Q: What does ML-HSEsol give for Ag<sub>3</sub>Se<sub>4</sub>Br (#160)?
A: The static k value is 8.3.

Q: What does ML-DFT-r2SCAN give for a ZrSn<sub>2</sub>(021) slab (#63)?
A: The γ<sub>surf</sub> is 0.91 J/m2.

Task: estimate the ML-r²SCAN+rVV10 result for Mn<sub>3</sub>IrPt<sub>3</sub> (#63).
Answer: bulk modulus K 198 GPa

Task: estimate the ML-DFT-PBEsol result for a CaIn<sub>8</sub>Sc<sub>7</sub>O<sub>24</sub>(201) slab (#2).
Answer: WF 6.24 eV

Task: estimate the ML-DFT-r2SCAN result for amorphous Ga<sub>0.63</sub>Mg<sub>0.37</sub>O<sub>1.09</sub>N<sub>0.15</sub> (remark: a learned potential made the glass).
Answer: predicted electronic gap counting tail states 2.70 eV

Q: What does ML-DD-RSH-CAM give for La replacing Cd in Cu<sub>2</sub>CdSiTe<sub>3</sub>S (#8) (remark: further charges may be stable)?
A: The (+/0) donor level above the valence band is 1.41 eV.

Q: What does ML-r²SCAN and r²SCAN+rVV10 give for K<sub>3</sub>Ba<sub>5</sub>Tl<sub>2</sub>V<sub>5</sub>S<sub>20</sub> (#2)?
A: The ε<sub>∞</sub> is 5.22.

Q: What does ML-r²SCAN+rVV10 give for SrGaPS (R3m) (temperature: 300)?
A: The average LTC at 300 K excluding isotope scattering, from r2SCAN Boltzmann transport calculations is 7.1 W/mK.

Q: What does ML-r²SCAN with HSE06 band edges give for C replacing O in orthorhombic lanthanum rhodate (remark: further charges may be stable)?
A: The (+/0) donor level above the valence band is 0.96 eV.

Task: estimate the ML-r²SCAN+rVV10 result for the interface between Pt(001) and tungsten carbide-type TaN(10−10) (remark: this method failed a lab check).
Answer: interfacial cleavage energy 2.78 J/m2

Q: What does ML-r²SCAN+rVV10 with HSE06 band edges give for NaBr(100) on a Ca<sub>4</sub>Al<sub>6</sub>O<sub>13</sub>(100) substrate?
A: The ΔE<sub>v</sub> (film relative to the substrate) is 0.42 eV.

Q: What does ML-r²SCAN+rVV10 give for 2L-Mn<sub>2</sub>SbTe<sub>2</sub> (remark: this method failed a lab check)?
A: The reversible work of separation per unit interface area is 0.441 J/m2.